# Learned estimates of DFT results for materials that may not exist

ML-r2SCAN+rVV10 run on KZrCuSnGe4Se8 in P-1 finished: mh* = 0.90 m₀
ML-r2SCAN run on SrCa2BN3 in P4/mmm finished: mh* = 0.76 m₀